All results below come from a machine-learned surrogate that estimates what the named method would give; none is a calculation or measurement. Some random noise has been added.

Note on a pair of adjacent defects in rutile SnO2 comprising the Sb_O substitutional defect and one Fe atom in an interstitial position: neutral complex binding energy with ML-HSE06 is 0.6 eV.
Within the ML-HSE06 approximation, the interstitial binding energy (relative to the existing neutral cluster and a distant neutral interstitial, positive if bound) for a single B interstitial added to a monovacancy with one C substituted in its first shell in germanium takes the value 5.2 eV.
With the ML-r2SCAN+rVV10 functional, the work of separation (relaxed separated slabs minus the joined interface, per unit area, with the impurity on its preferred side) for LaOBr(001) (matlockite structure) coated with Sb(0001), with 0.33 ML of F at the boundary (remark: this method failed a lab check: a work of adhesion's change between two substrates) works out to 0.3 J/m2.
Our ML-r2SCAN estimate of the separation energy per unit area (after relaxation, impurity kept on the side that minimizes the energy) for the NiAl(110)/WB(112) (α-MoB structure) interface after the addition of Cl at an areal density of 11.3 nm^-2 (remark: not checked against measurements) is 0.8 J/m².
Note that the ML-HSE06 pair binding energy (neutral charge states, negative if unbound) for H at an interstitial site and the Sc interstitial side by side in crystalline InGaZnO4, with Ga and Zn ordered in rows is 0.6 eV.
For the relaxed work of separation (impurity left on the energetically preferred surface) for the Cd(0001)/SnO(001) (litharge structure) junction incorporating F at a coverage of 1/2 ML (remark: not checked against measurements), the ML-r2SCAN value is 0.50 J/m².
Here the interfacial segregation energy (energy at the preferred interface site, taking the semiconductor interior as zero) for Zn at an interstitial site at the interface of SiGe(001) with an overlayer of Y3Si5 (AlB2 type with ordered vacancies) (remark: an idealized interface) is given by ML-r2SCAN as about -2.36 eV.
The neutral-state binding energy for the nearest-neighbour pair of Cl on the O sublattice and the Mg-on-Si substitution in ZrSiO4, according to ML-HSE06, is 6.7 eV.
Modelling W(110)/Mo-ended Mo2B(001) (CuAl2 structure) with 1/3 ML of Cr between film and substrate (remark: not checked against measurements) with ML-r2SCAN, one finds that the impurity-modified work of separation is 4.5 J/m².
According to ML-r2SCAN, the dopant segregation energy for one Sc atom in an interstitial position placed at the Zr3Si2 (U3Si2 type)-on-Ge(110) interface (remark: an idealized interface) equals about -1.80 eV.
The ML-HSE06 value of the incremental interstitial binding energy for a single H interstitial bound to a vacancy whose nearest neighbours include four Sn in Ge (Fd-3m) (remark: all defects neutral) is about 1.28 eV.
